Approximate values from a learned model

ML-r2SCAN run on CsAlMo2O8 [I4/m] finished: electronic permittivity by r2SCAN = 2.92
ML-r2SCAN run on amorphous Fe50Co24B17Ti9 (remark: a learned potential made the glass; the modulus is about 15% above a fully relaxed glass's) finished: Young's modulus = 165 GPa
ML-r2SCAN run on Ta with Ca in solid solution (800 K) finished: free energy of segregation to grain boundaries = -1.16 eV
ML-r²SCAN with HSE06 band edges run on CaSi7N10 [Pc], substitutional lithium on the calcium site, in the growth environment that most promotes this defect (remark: further charges may be stable) finished: formation energy with Fermi level in mid gap = 0.87 eV
ML-r²SCAN+rVV10 with HSE06 band edges run on YScTe3 [C2/m], scandium on the yttrium site, in the growth environment that most promotes this defect (remark: further charges may be stable) finished: formation energy with Fermi level in mid gap = 0.02 eV
ML-r2SCAN run on ScMn4Al8 [I4/mmm] finished: formation energy = -0.35 eV per atom
ML-r²SCAN+rVV10 with HSE06 band edges run on tetragonal ZrO2 (100) deposited on cubic CuBr (110) finished: valence offset (film less substrate) = -3.00 eV
an ML model of the study of adsorption in HSE06+D4 (starting from r²SCAN+rVV10's structures) run on Sc3As2S(10-10) [P6_3/mmc] finished: adsorption energy of H by HSE06+D4 = -0.59 eV